Properties predicted by machine learning for materials that may not exist (not first-principles results).

When Ba2H3Cl in P-3m1, trigonal is calculated with ML-DFT (r2SCAN), the hole polaron binding energy is 147 meV.

When nickel metasilicate in R-3, rhombohedral is calculated with ML-r²SCAN+U, the largest phonon DOS gap is 8 cm^-1.

We ran ML-DFT (r2SCAN) on Li2Mg3Ge2 in R3m, rhombohedral and found that its me*[001] is 0.4 m_0.

We ran ML-r²SCAN shifted to the HSE06 gap with spin–orbit coupling on Sr2PoCl2 in P-3m1, trigonal and found that its direct contribution to the absorption coefficient at 589 nm is 0 per μm.

We ran ML-r²SCAN+rVV10 on La2MgSiN4 in P3121, trigonal and found that its cohesive energy (E_coh) is 5.8 eV atom⁻¹.

When Ac2MgAu3Sn4 in P-4m2, tetragonal is calculated with ML-DFT (r2SCAN), the predicted electronic band gap Eg with SOC included is 0.0 eV.

We ran ML-r²SCAN+U on NiPtF6 in Fm-3m and found that its pressure coefficient of the band gap dE_g/dP is 22 meV/GPa.

When RaSr2Sn3O6 in P21/m is calculated with ML-DFT (r2SCAN), the formation energy with SOC is -2.2 eV atom⁻¹.

We ran ML-r²SCAN shifted to the HSE06 gap with spin–orbit coupling on cesium lithium lanthanum chloride in Cmcm, orthorhombic and found that its direct contribution to the absorption coefficient at 589 nm is 0 per μm.

When Nb3Ag2Si in Cmme, orthorhombic is calculated with ML-DFT (r2SCAN), the vibrational free energy at 1000 K is -383 meV per atom.

When Al2Ag4Pd6RuPt3 in P63/mmc is calculated with ML-DFT (r2SCAN), the −ε′/ε″ (633 nm) is 0.5.

We ran ML-DFT (r2SCAN) on Mn3NiPtRh3 in R-3m, rhombohedral and found that its volume-specific absorption cross-section σ_abs/V of a small sphere in H₂O (400–700 nm) is 12 μm²/μm³.

When ScHfVO6 in P42nm, tetragonal is calculated with ML-DFT (r2SCAN), the magnitude of the hydrostatic piezoelectric strain constant is 2.4 pC/N.

We ran ML-DFT (r2SCAN) on Al32Zn5Ir35 in I4/mmm, tetragonal and found that its normalized volume derivative of the magnetic moment, (V/M)(dM/dV) is 3.3.

When Nb4SiC2Pa in P-6m2 is calculated with ML-DFT (r2SCAN), the minimum plasma frequency is 2.6 eV.

We ran ML-r²SCAN with spin–orbit coupling on Sr4Mo4Pb3SeO24 in C2/c and found that its valence-band spin-splitting coefficient α is 0.000 eV Å.